Estimates, from a fitted model

# ML-estimated thermal conductivity [W/(m K)]; ML-estimated volume per atom [Å³]; ML-estimated highest phonon frequency [wavenumbers]; ML-estimated formation enthalpy [eV/atom]
calcium gallium antimonide Ca3GaSb3: 1.5 29.4 241 -0.92
Zr0.86Ti0.14CoSb: 11 18.38 270 -0.76
potassium magnesium lead sulfide K2MgPb3S8: 0.77 26.4 398 -0.73
titanium aluminum palladium fluoride TiAlPdF9: 2.2 13.10 753 -3.11
indium nickel rhodium sulfide InNiRh3S6: 2.5 16.95 385 -0.56
tin lead selenide SnPbSe2: 1.0 27.7 67.0 -0.46
barium strontium fluoride Ba0.83Sr0.17F2: 3.1 18.98 304 -4.19
europium sulfide Eu2S3 (P321): 1.7 22.5 287 -2.16